Machine-learning estimates for real and hypothetical materials (not calculations)

non-crystalline Hf–Ge–S (11 at.% Hf, 53 at.% Ge and 36 at.% S) by ML-r2SCAN with HSE06's shift (remark: a learned potential made the glass; this method failed a lab check) -> estimated Tauc bandgap E$_g$ 0.87 eV
B$_2$Mg$_3$O$_6$ (No. 58), interstitial hydrogen, growth conditions most conducive to defect formation by ML-r2SCAN with HSE06 band edges (remark: further charges may be stable) -> defect formation enthalpy with the Fermi energy at midgap 2.02 eV